Wherever a method is named below, the value is a machine-learned estimate of what it would give, not a calculation or measurement. Some random noise has been added.

Going by estimated HSE, the defect-pair binding energy for the first-neighbour pair formed by an added Mn atom on top of the layer and an added W atom on top of the layer in single-layer MoSe₂ (remark: all defects neutral) should be about 1.43 eV.
For the Ag(111)/MgAl₂O₄(001) junction incorporating a sheet density of 1.1e15 Cr atoms per cm² (remark: this method failed a lab check: a work of adhesion's change between two substrates), the estimated r2SCAN+rVV10 work of separation after relaxation is 1.07 J/m2.
Note that the estimated r2SCAN+rVV10 work of separation after relaxation for TiAl(101)/baddeleyite-type HfO₂(1̄11) with a sheet density of 6.1e14 S atoms per cm² between film and substrate (remark: this method failed a lab check: a work of adhesion's change between two substrates) is about 0.8 J/m2.
Modelling Sn occupying one Si site located at the Si(111)/PdCu₃ (relaxed from COD 5910109) boundary (remark: an idealized interface) with estimated r²SCAN, one finds that the interface segregation energy is -0.4 eV.
In estimated HSE, the E_bind (energy released on pairing) for neutral defects associated with a La_Ge-Ga_Si pair in zinc-blende Si₀.₅Ge₀.₅ (an ordered alloy) is 0.5 eV.
The estimated r²SCAN functional places the interface segregation energy (referenced to the dopant inside the semiconductor, negative if the best interface site attracts it) for one Li atom in an interstitial position sitting between the TaGe₂ (CrSi2 type) film and the Si(110) surface (remark: an idealized interface) at about -0.5 eV.
Next is the F_i–F_i center in Ge, where estimated HSE puts the binding energy (positive if they attract) (between neutral defects) at 1.06 eV.
Property: work of separation (relaxed separated slabs minus the joined interface, per unit area, with the impurity on its preferred side); system: the Fe(110)/Ni₂Si(210) junction incorporating 1.1e15 atoms/cm² of F (remark: not checked against measurements); estimated r²SCAN value: 0.4 J/m2.
For a complex of a Zn-on-W substitution and a vacant Se site (Zn_{W}–Va_{Se}) in 2H-WSe2, the binding energy (positive if they attract) (between neutral defects) expected from estimated HSE is 1.6 eV.
[estimated HSE] The attachment energy (one extra neutral interstitial joining a neutral cluster, positive if bound) for interstitial N held at the GaV complex in diamond cubic Si (Fd-3m) is 4.42 eV.
Here the binding energy E_b (neutral defects, isolated defects minus complex) for a Ge-for-La substitution neighboring the Co interstitial (Ge_La–Co_i) in rhombohedral perovskite lanthanum aluminium oxide is given by estimated HSE as 2.92 eV.
Property: interfacial dopant segregation energy; system: Mg on a host lattice site at an interface site in the a-Sc₂O₃/Si₃Ge(001) stack (remark: an idealized interface; a learned potential made the glass); estimated r²SCAN value: -1.6 eV.
